- Zr3V3N (zirconium vanadium nitride) (Fd-3m): ML-DFT-r2SCAN resistivity ρ at 300 K 220 micro-ohm cm
- Cu2Zn2O3 (copper zinc oxide) (I41/amd), O self-interstitial: ML-DFT-HSE06 (remark: further charges may be stable) ε(+/0) − Ev 0.31 eV
- cubic CoSi2(110) contact on zircon-type YVO4(110): ML-r2SCAN+rVV10 with HSE06 band edges (remark: this method failed a lab check) n-type Schottky barrier 0.42 eV
- BaScTi4ZnP6 (C2/c), (0 0 1)-oriented surface: ML-DFT (LDA) surface energy per unit area 0.80 J m-2